Machine-learning estimates, not calculations

Calculations on a W dopant on an In site next to an O-site vacancy in bixbyite indium(III) oxide (No. 206) with surrogate HSE06 (remark: shallow levels aren't counted) yield a trap level E<sub>t</sub> − E<sub>v</sub> (+5/+3) of 1.75 eV.
Calculations on a substitutional Sn atom next to K in an interstitial position in cubic diamond (carbon) with estimated HSE06 yield an E<sub>bind</sub> (n-type limit, E<sub>F</sub> = E<sub>c</sub>, energy cost of separating the pair) of 0.3 eV.
With ML-r2SCAN, we obtain for interstitial Mn diffusion in zinc blende cadmium telluride (+1 charge state) a migration barrier of 0.51 eV.
Calculations on a N dopant on a S site next to a Te dopant on a S site in 2H-molybdenum disulphide with ML-HSE06 yield an E<sub>bind</sub> (p-type limit, E<sub>F</sub> = E<sub>v</sub>, energy cost of separating the pair) of 0.2 eV.